ML estimates for real and hypothetical materials.

formula; method; remark; work of separation [J/m²]
Mg2SiO4(100)–Ag(111) interface; ML-r2SCAN+rVV10; this method failed a lab check; 0.77
WSi2(110)–In(101) interface; ML-r2SCAN+rVV10; this method failed a lab check; 1.82
Sr-terminated SrVO3(001)–Cd(0001) interface; ML-r2SCAN+rVV10; this method failed a lab check; 0.71
Mo2C(110)–Cu(001) interface; ML-r2SCAN+rVV10; this method failed a lab check; 3.47
Bi(0001) on Pt-ended PtCoO2(0001) (delafossite structure); ML-r2SCAN+rVV10; this method failed a lab check; 2.80
Cu3Au(111) on Si-ended W5Si3(110) (W5Si3 structure); ML-r2SCAN+rVV10; this method failed a lab check; 2.74
BaF2(111)–Bi(0001) interface; ML-r2SCAN+rVV10; this method failed a lab check; 0.21
Ni2Si(101)–Sb(0001) interface; ML-r2SCAN+rVV10; this method failed a lab check; 1.44
VB(111)–Fe(110) interface; ML-r2SCAN+rVV10; this method failed a lab check; 4.97
TaN-terminated tungsten carbide-type TaN(10−11)–Pt3Sn(111) interface; ML-r2SCAN+rVV10; this method failed a lab check; 3.26
AlPO4(10−12)–Ce(001) interface; ML-r2SCAN+rVV10; this method failed a lab check; 1.26
Nb2C(01−11)–Ca(001) interface; ML-r2SCAN+rVV10; this method failed a lab check; 1.78
NiGe(111)–Ru(0001) interface; ML-r2SCAN+rVV10; this method failed a lab check; 3.73
graphite-type C(0001)–Fe(110) interface; ML-r2SCAN+rVV10; this method failed a lab check; 0.72
C-terminated W2C(110)–Rh(111) interface; ML-r2SCAN+rVV10; this method failed a lab check; 4.05
rutile-type GeO2(100)–Sn(100) interface; ML-r2SCAN+rVV10; this method failed a lab check; 0.41
ZnF2(110)–Pd(001) interface; ML-r2SCAN+rVV10; this method failed a lab check; 0.78
Os(0001) on SnO2-ended BaSnO3(001) (cubic perovskite structure); ML-r2SCAN+rVV10; this method failed a lab check; 2.17
MgWO4(010)–Ir(111) interface; ML-r2SCAN+rVV10; this method failed a lab check; 0.82
Co(0001) on Zr-ended Zr2SnC(0001) (211 MAX structure); ML-r2SCAN+rVV10; this method failed a lab check; 4.47
ThO2(110)–Co(0001) interface; ML-r2SCAN+rVV10; this method failed a lab check; 1.20
NbB(010)–TiN(001) interface; ML-r2SCAN+rVV10; this method failed a lab check; 2.78
TiO2-terminated BaTiO3(001)–Sr(001) interface; ML-r2SCAN+rVV10; this method failed a lab check; 2.13
Zr-terminated ZrB2(0001)–Pt3Sn(111) interface; ML-r2SCAN+rVV10; this method failed a lab check; 4.94
Pd(001) on HfO2(001) (baddeleyite structure); ML-r2SCAN+rVV10; this method failed a lab check; 1.48
Nb(110) on B-ended ScB2(11−21) (aluminium diboride structure); ML-r2SCAN+rVV10; this method failed a lab check; 5.24
CuZn(110) on OsB2(210) (ruthenium diboride structure); ML-r2SCAN+rVV10; this method failed a lab check; 2.84
VSi2(0001)–Pb(001) interface; ML-r2SCAN+rVV10; this method failed a lab check; 1.31
NiGe(011)–Sb(0001) interface; ML-r2SCAN+rVV10; this method failed a lab check; 0.85
SnO2-terminated BaSnO3(001)–Mg(0001) interface; ML-r2SCAN+rVV10; this method failed a lab check; 2.20
Ta2O5(110)–Ir(001) interface; ML-r2SCAN+rVV10; this method failed a lab check; 1.46
V-terminated V2AlC(0001)–Re(0001) interface; ML-r2SCAN+rVV10; this method failed a lab check; 5.85